Crystal  Space group  Functional  Result
Zr2SiO6  Ibam  ML-r2SCAN + SOC  conduction-band spin-splitting coefficient α 0.0000 eV Å
Sc3Zn2Sn4Pd2  R3m  ML-r2SCAN  phonon contribution to the Helmholtz free energy (T = 1000 K) -443 meV/atom